Estimated by a model fitted to DFT

Crystal, Symmetry, Case, Functional, Remark, Result
zinc-blende ZnS, -, W on Zn's site next to a vacancy of S, estimated HSE06, -, charge-conserving binding energy for W_Zn(0) + v_S(0) → W_Zn–v_S(0) 1.37 eV
alpha-Al2O3, "R-3c, No. 167", Cu at an interstitial site complexed with vanadium at an interstitial site, ML-estimated HSE06, -, pairing energy (isolated defects minus complex) for Cu_i (q = +1) + vanadium_i (q = +1) → (Cu_i–vanadium_i) (q = +2) 0.3 eV
rutile SnO2, -, "vacancy-assisted Fe on Sn sites (with V_Sn), q = -3", ML-predicted r2SCAN, -, hopping barrier for long-range diffusion 2.93 eV
cubic BAs, F-43m, In_B-Si_As pair, ML-predicted HSE06, -, binding energy for E_F pinned at the valence band's top 0.2 eV
NiSi, Pnma, "F_int, orthorhombic", ML-predicted r2SCAN, -, migration energy 0.56 eV
InGaZnO4, P2/m, "Re on In's site next to Sb on In's site, an ordered alloy", estimated HSE06, -, pair binding energy at total charge +5 -1.56 eV
NiSi2, -, "Cu(Si) diffusing via V(Si), fluorite-type", ML-estimated r2SCAN, -, migration barrier 1.76 eV
diamond cubic Si, -, Ga replacing a Si atom paired with a Cl atom at an interstitial site, ML-estimated HSE06, -, neutral complex dissociation energy 1.84 eV
h-BN, P63/mmc, F on N's site next to Zr on B's site, ML-HSE06, shallow levels aren't counted, ε(+1/-1) above the valence band maximum 3.7 eV
beta-Si3N4, -, Sc replacing a Si atom beside Al at a Si site, estimated HSE06, shallow levels aren't counted, transition level below conduction band (-1/-2) 4.22 eV
SnO, "P4/nmm, no. 129", "interstitial vanadium diffusion, tetragonal, q = 0", surrogate HSE06, -, migration barrier 0.93 eV
monoclinic HfO2, -, extra Fe atom between lattice sites paired with In at a site normally held by Hf at nearest-neighbour distance, ML-estimated HSE06, -, binding energy (positive if they attract) (between neutral defects) 3.56 eV